Estimated by a model fitted to DFT

estimated DFT-HSE06 predicts that the complex formed by a vacant N site and a substitutional Mo impurity at the B site (Va_{N}–Mo_{B}) in c-BN has an E_bind (energy released on pairing) for Mo_{B}[3+] + Va_{N}[+] -> (Mo_{B}–Va_{N})[4+] of 0 eV.
ML-predicted DFT-HSE06 predicts that the complex formed by F at an interstitial site and a substitutional Si impurity at the Ga site (F_{i}–Si_{Ga}) in beta-Ga2O3 in #12 has an E_bind (energy released on pairing) for Si_{Ga}[+] + F_{i}[-] -> (Si_{Ga}–F_{i})[0] of 0.41 eV.
ML-DFT-HSE06 gives the complex formed by a vacant O site and a substitutional Sc impurity at the Al site (Va_{O}–Sc_{Al}) in α-Al2O3 in #167 an E_bind (energy released on pairing) for Sc_{Al}[0] + Va_{O}[0] -> (Sc_{Al}–Va_{O})[0] of 0.56 eV.
ML-predicted DFT-HSE06 predicts that the complex formed by Cu at an interstitial site and a substitutional Na impurity at the Ga site (Cu_{i}–Na_{Ga}) in CuAu-type In0.5Ga0.5As (ordered mixed crystal) has an E_bind (energy released on pairing) for neutral pair from neutral constituents of 1.24 eV.
ML-predicted DFT-HSE06 gives the complex formed by a substitutional N impurity at the O site and a substitutional Mg impurity at the Sn site (N_{O}–Mg_{Sn}) in rutile SnO2 in #136 an E_bind (energy released on pairing) for Mg_{Sn}[0] + N_{O}[0] -> (Mg_{Sn}–N_{O})[0] of 1.71 eV.
ML-predicted DFT-HSE06 predicts that the complex formed by K at an interstitial site and a substitutional Zr impurity at the Be site (K_{i}–Zr_{Be}) in wurtzite BeO in #186 has an E_bind (energy released on pairing) for E_F at midgap of -1.23 eV.
ML-estimated DFT-HSE06 predicts that the complex formed by a Pd substitutional and an In substitutional (Pd_{Ge}–In_{Ge}) in diamond-cubic Ge in #227 has an E_bind (energy released on pairing) for E_F at the VBM of 0.7 eV.
estimated DFT-HSE06 gives the complex formed by a substitutional Ca impurity at the Zn site and a substitutional Al impurity at the Zn site (Ca_{Zn}–Al_{Zn}) in ZnTe in #216 an E_bind (energy released on pairing) for E_F at the VBM of 0.09 eV.
ML-estimated DFT-HSE06 gives the complex formed by a substitutional Ti impurity at the Si site and a substitutional Ti impurity at the Si site (Ti_{Si}–Ti_{Si}) in 4H-SiC an E_bind (energy released on pairing) for Ti_{Si}[0] + Ti_{Si}[0] -> (Ti_{Si}–Ti_{Si})[0] of 0.11 eV.
ML-estimated DFT-HSE06 gives In on O's site next to Sr on In's site in bixbyite In2O3 in Ia-3 an E_bind (energy released on pairing) for E_F at midgap of 2.77 eV.
ML-estimated DFT-HSE06 gives Li on Mg's site next to N on O's site in MgO in Fm-3m an E_bind (energy released on pairing) for Li_{Mg}[-] + N_{O}[3+] -> (Li_{Mg}–N_{O})[2+] of 2.45 eV.
estimated DFT-HSE06 gives Re on Zr's site next to interstitial K in ZrSiO4 in I41/amd an E_bind (energy released on pairing) for neutral pair from neutral constituents of 1.63 eV.
estimated DFT-HSE06 predicts that the complex formed by a substitutional Si impurity at the Mo site and a substitutional Ga impurity at the Mo site (Si_{Mo}–Ga_{Mo}) in 2H-MoS2 has an E_bind (energy released on pairing) for Ga_{Mo}[0] + Si_{Mo}[0] -> (Ga_{Mo}–Si_{Mo})[0] of 0.47 eV.
ML-DFT-HSE06 predicts that B on In's site next to Be on In's site in zinc-blende InP in F-43m has an E_bind (energy released on pairing) for B_{In}[0] + Be_{In}[-] + 2 h⁺ -> (B_{In}–Be_{In})[+] of -0.03 eV.
ML-DFT-HSE06 predicts that the complex formed by O at an interstitial site and Cr at an interstitial site (O_{i}–Cr_{i}) in 2H-AlN has an E_bind (energy released on pairing) for Cr_{i}[+] + O_{i}[-] -> (Cr_{i}–O_{i})[0] of 2.53 eV.
estimated DFT-HSE06 predicts that the complex formed by a substitutional O impurity at the As site and a substitutional F impurity at the As site (O_{As}–F_{As}) in ZB GaAs has an E_bind (energy released on pairing) for F_{As}[2+] + O_{As}[+] -> (F_{As}–O_{As})[3+] of 0.12 eV.
estimated DFT-HSE06 gives Sc on Si's site next to Zr on Si's site in α-quartz SiO2 in P3221 an E_bind (energy released on pairing) for Sc_{Si}[-] + Zr_{Si}[0] -> (Sc_{Si}–Zr_{Si})[-] of -0.18 eV.
ML-DFT-HSE06 gives the complex formed by a vacant Ga site and a substitutional Y impurity at the Ga site (Va_{Ga}–Y_{Ga}) in wurtzite GaN in #186 an E_bind (energy released on pairing) for Y_{Ga}[0] + Va_{Ga}[2-] -> (Y_{Ga}–Va_{Ga})[2-] of 0.55 eV.
ML-predicted DFT-HSE06 predicts that the complex formed by a Bi substitutional and an Ag substitutional (Bi_{Si}–Ag_{Si}) in diamond cubic Si in #227 has an E_bind (energy released on pairing) for Ag_{Si}[-] + Bi_{Si}[+] -> (Ag_{Si}–Bi_{Si})[0] of 0.84 eV.
ML-DFT-HSE06 predicts that the complex formed by a substitutional Te impurity at the O site and a substitutional Ga impurity at the Hf site (Te_{O}–Ga_{Hf}) in ordered Hf0.5Zr0.5O2 in #7 (ordered mixed crystal) has an E_bind (energy released on pairing) for Ga_{Hf}[-] + Te_{O}[2-] -> (Ga_{Hf}–Te_{O})[3-] of 1.23 eV.
surrogate DFT-HSE06 predicts that the complex formed by a substitutional Mg impurity at the Zr site and a substitutional Be impurity at the Zr site (Mg_{Zr}–Be_{Zr}) in m-ZrO2 has an E_bind (energy released on pairing) for neutral pair from neutral constituents of 1.4 eV.
surrogate DFT-HSE06 predicts that Si on Ga's site next to a vacancy of O in InGaZnO4 in P2/m (an ordered alloy) has an E_bind (energy released on pairing) for Si_{Ga}[+] + Va_{O}[2+] -> (Si_{Ga}–Va_{O})[3+] of -0.58 eV.
surrogate DFT-HSE06 gives the complex formed by Mn at an interstitial site and a substitutional F impurity at the As site (Mn_{i}–F_{As}) in cubic AlAs an E_bind (energy released on pairing) for neutral pair from neutral constituents of 1.36 eV.
surrogate DFT-HSE06 gives the complex formed by a vacant Si site and a substitutional S impurity at the O site (Va_{Si}–S_{O}) in hafnon (HfSiO4) an E_bind (energy released on pairing) for S_{O}[0] + Va_{Si}[2-] -> (S_{O}–Va_{Si})[2-] of 4.53 eV.